compound & space group & theory & cohesion energy calculated with SO coupling [eV/atom] \\
\hline
orthorhombic Ac₂Ti₄Mo₃PdSe₁₀ & #71 & ML-DFT-r2SCAN & 4.82 \\
rhombohedral Sn₄SeS₃O₁₂ & #160 & ML-DFT-r2SCAN & 4.15 \\
tetragonal intermetallic Hf₄NiAu & #124 & ML-DFT-r2SCAN & 5.73 \\
orthorhombic Bi₂CuAsSe₅ & #36 & ML-r2SCAN+rVV10 & 2.90 \\
YGe2Mg3 & Cmmm & ML-DFT-r2SCAN & 3.24 \\
triclinic Ac₄Mg₆Fe₂P₃N₁₅ & #2 & ML-DFT-r2SCAN & 4.94 \\
tetragonal intermetallic NbW₂Au₃ & #123 & ML-DFT-r2SCAN & 5.31 \\
monoclinic MgCdI₃Br & #6 & ML-r2SCAN+rVV10 & 2.37 \\
tetragonal scandium iridium rhodium silicide (ScIrRhSi₂) & #119 & ML-DFT-r2SCAN & 6.09 \\
RaAm2PtO5 & P4/mbm & ML-DFT-r2SCAN & 5.45 \\
tetragonal intermetallic Sr₂PtAu & #123 & ML-DFT-r2SCAN & 3.83 \\
hexagonal Li₄B₃C₅ & #194 & ML-DFT-r2SCAN & 5.58 \\
tetragonal magnesium nickel arsenide (MgNi₅As₂) & #139 & ML-DFT-r2SCAN & 3.97 \\
orthorhombic lanthanum magnesium germanide (La₂Mg₂Ge₃) & #63 & ML-DFT-r2SCAN & 3.94 \\
tetragonal intermetallic ScNiCu₆ & #123 & ML-DFT-r2SCAN & 4.10 \\
Hf4N3S & P63/mmc & ML-DFT-r2SCAN & 7.00 \\
cubic GeSnBi & #216 & ML-DFT-r2SCAN & 2.63 \\
Sc6MgMn & P4/mmm & ML-DFT-r2SCAN & 3.57 \\
CaPt2Ga4 & Immm & ML-DFT-r2SCAN & 4.09 \\
monoclinic BiSb₃O₃S₃ & #8 & ML-r2SCAN+rVV10 & 3.60 \\
rhombohedral Yb₂(ThN₂)₃ & #167 & ML-DFT-r2SCAN & 6.26 \\
rhombohedral rubidium lithium mercury antimonide (Rb₂Li₂HgSb₂) & #166 & ML-r2SCAN+rVV10 & 2.10 \\
cubic Mg₃ReNCl₆O₂ & #224 & ML-r2SCAN+rVV10 & 4.12 \\
orthorhombic intermetallic Sr₂Pd₂Ga & #43 & ML-DFT-r2SCAN & 3.62 \\